These calculated values have been blurred a little, so none is exact

approximate r2SCAN predicts that interstitial Pt atoms [0] in BN (hexagonal) has a migration enthalpy (within the (0 0 1) plane) of 0.35 eV.
approximate HSE06 predicts that In on Hf's site next to interstitial Li in monoclinic HfO2 (remark: some electrons of In_Hf–Li_i(-2) may be the host's own; some electrons of Li_i(-1) may be the host's own) has a binding energy (positive if they attract) (Fermi level at the conduction band's bottom) of 0.18 eV.